Surrogate-model predictions

m-hafnium dioxide, N–Fe complex (N_O–Fe_Hf) / surrogate HSE06 hybrid DFT / binding energy (positive if they attract) (Fe_Hf(-1) + N_O(+4) → Fe_Hf–N_O(+3)) 2.15 eV